Surrogate-model predictions

the Er2O2Se(0001) [P-3m1]/ZnO(0001)A [P6_3mc] interface was studied in ML-r²SCAN+rVV10, where its work of separation equals 1.9 J/m².

the Nb2Se3(10-1) [P2_1/m]/NiGe(001) [Pnma] interface was studied in ML-r²SCAN+rVV10, where its work of separation equals 0.9 J/m².

Within ML-r²SCAN+rVV10, Pbcn FeAl3Si2(100) on Fm-3m TiC(100) is found to have a work of separation of 2.2 J/m².

the SrNbO3(100) [Pnma]/AlInP2(112) [P-4m2] [zincblende (110)] interface was studied in ML-r²SCAN+rVV10 (remark: this method failed a lab check: work of separation), where its work of separation equals 1.7 J/m².

Within ML-r²SCAN+rVV10, the Ag(111) [Fm-3m]/CsGeI3(11-20) [R3m] interface (remark: this method failed a lab check: work of separation) is found to have a work of separation of 0.4 J/m².

Within ML-r²SCAN+rVV10, F-43m GaN(110) on I-42d ZnSiAs2(110) is found to have a work of separation of 1.1 J/m².

the ZrO2(001) [P4_2/nmc]/BeSe(110) [F-43m] interface was studied in ML-r²SCAN+rVV10, where its work of separation equals 1.5 J/m².

Within ML-r²SCAN+rVV10, the CaMg2N2(0001) [P-3m1]/BaZnOS(110) [Cmcm] interface is found to have a work of separation of 1.5 J/m².

I4/mmm TiAl3(101) on Pm-3m PrHg(111) was studied in ML-r²SCAN+rVV10, where its work of separation equals 2.5 J/m².

the Sc2Si2O7(110) [C2/m]/KMnF3(111) [Pm-3m] interface was studied in ML-r²SCAN+rVV10, where its work of separation equals 1.1 J/m².

the SrRuO3(010) [Pnma]/PtP2(100) [Pa-3] interface was studied in ML-r²SCAN+rVV10 (remark: this method failed a lab check: work of separation), where its work of separation equals 2.4 J/m².

the W2B(211) [I4/mcm]/MgAu(110) [Pm-3m] interface was studied in ML-r²SCAN+rVV10, where its work of separation equals 2.8 J/m².

Within ML-r²SCAN+rVV10, the TiAl3(001) [I4/mmm]/Pt2Si3(10-10) [P6_3/mmc] interface is found to have a work of separation of 3 J/m².

Within ML-r²SCAN+rVV10, the Co(10-11) [P6_3/mmc]/NaNO3(0001) [R-3c] interface (remark: this method failed a lab check: work of separation) is found to have a work of separation of 1.9 J/m².

Within ML-r²SCAN+rVV10, the SrCl2(111) [Fm-3m]/CdSe(110) [F-43m] interface is found to have a work of separation of 0.4 J/m².

Within ML-r²SCAN+rVV10, the ZnS(110) [F-43m]/Pr2O3(110) [Ia-3] interface is found to have a work of separation of 1.4 J/m².

the CrB(010) [Cmcm]/Nb3Pt(110) [Pm-3n] interface was studied in ML-r²SCAN+rVV10, where its work of separation equals 5.4 J/m².

the Pt(111) [Fm-3m]/PdTe(0001) [P6_3/mmc] interface was studied in ML-r²SCAN+rVV10, where its work of separation equals 2.8 J/m².

Pnnm CrB4(101) on P42/nmc ZrO2(001) was studied in ML-r²SCAN+rVV10 (remark: this method failed a lab check: work of separation), where its work of separation equals 1.4 J/m².

Within ML-r²SCAN+rVV10, the MoB2(01-12) [R-3m]/WTe2(001) [Pmn2_1] interface is found to have a work of separation of 1.2 J/m².

P63/mcm Zr5Al3C(0001) on F-43m CuI(111)B was studied in ML-r²SCAN+rVV10 (remark: this method failed a lab check: work of separation), where its work of separation equals 1.4 J/m².

the AlB2(0001) [P6/mmm]/Mo3B2(100) [P4/mbm] interface was studied in ML-r²SCAN+rVV10, where its work of separation equals 4.1 J/m².

Within ML-r²SCAN+rVV10, Pm-3n Nb3Au(100) on P-31m BaSb2O6(10-12) (remark: this method failed a lab check: work of separation) is found to have a work of separation of 3.3 J/m².

Within ML-r²SCAN+rVV10, I4/mmm Gd2BiO2(101) on P6/mmm LaGa2(0001) is found to have a work of separation of 2 J/m².

the NdCd(111) [Pm-3m]/Be(10-11) [P6_3/mmc] interface was studied in ML-r²SCAN+rVV10, where its work of separation equals 2.2 J/m².

the ZrW2(111) [Fd-3m]/Ca3PN(110) [Pm-3m] interface was studied in ML-r²SCAN+rVV10 (remark: this method failed a lab check: work of separation), where its work of separation equals 2.2 J/m².

Within ML-r²SCAN+rVV10, the BaMoO3(110) [Pm-3m]/Ti(10-11) [P6_3/mmc] interface is found to have a work of separation of 3.4 J/m².

Within ML-r²SCAN+rVV10, the CoSi(110) (FeSi structure)–CuAu(101) interface (remark: this method has passed no lab check, and failed one on pairs that react) is found to have a work of separation of 2.5 J/m².

Within ML-r²SCAN+rVV10, the Co2MnSi(110) [Fm-3m]/KYS2(10-14) [R-3m] interface (remark: this method failed a lab check: work of separation) is found to have a work of separation of 1 J/m².

Within ML-r²SCAN+rVV10, the VN(110) (rock salt structure)–Ce(001) interface (remark: this method has passed no lab check, and failed one on pairs that react) is found to have a work of separation of 3.7 J/m².

Within ML-r²SCAN+rVV10, the Mo3Si(110) [Pm-3n]/PdGa(110) [P2_13] interface is found to have a work of separation of 4.6 J/m².

Within ML-r²SCAN+rVV10, Fm-3m PtIn2(110) on Fm-3m SnF3(100) (remark: this method failed a lab check: work of separation) is found to have a work of separation of 0.4 J/m².